Estimates, from a fitted model

Columns: ML-estimated Debye temperature [K]; ML-estimated bulk modulus B [GPa]; ML-estimated highest optical mode frequency [meV]; ML-estimated thermal conductivity λ [W/(m K)]; ML-estimated enthalpy of formation [eV per atom]
SBe13 | 1100 118 110 54 -0.17
RbRu4Cu3O12 | 480 211 82 5.4 -1.12
SmPt3O | 240 188 47 13.0 -1.37
Fe4BaP12 | 650 142 62 9.3 -0.55
TaSe1.87Te0.13 | 190 48.5 35 3.51 -0.87
Li0.3TaS0.6Se1.4 | 210 69 51 1.81 -1.09
Ca2FeC4N2S4 (Fdd2, orthorhombic) | 320 34.5 200 2.06 -0.55
AlNiGd | 290 86 36 12.7 -0.55
Gd0.9Y0.1RuMg (P-62m, hexagonal) | 230 72 37 10.8 -0.27
Ca0.92Ni4Sb2.43Si9.57 | 430 116 53 13.3 -0.30
ErNi4P2 | 420 175 49 11.5 -0.85
ScFeNi2Sb2 | 330 113 33 7.6 -0.54
YNi9Sn4 | 310 144 35 10.4 -0.34
Ta0.25Nb0.75C0.98 (Fm-3m, cubic) | 710 308 76 49.7 -0.73
Ni3Bi4Ca3 | 200 60 27 11.7 -0.53
Tb3As6Pt20 | 220 180 30 10.6 -0.62
SnCu2Nd | 260 83 23 20.4 -0.48
Mn0.85Cr0.15 | 430 110 39 7.6 -0.06
MgP2Ir2 (I4/mmm) | 290 163 60 5.8 -0.69
Sn0.4Si0.6Se0.963 | 200 34.1 56 1.35 -0.45
Ca0.9Ba0.1AgBi | 180 47.4 24 0.99 -0.59
Ti13Sr | 360 89 35 8.0 0.01
Pd2NdSb3 | 230 91 24 10.3 -0.80
Ta4P2Sn | 310 194 51 9.4 -0.62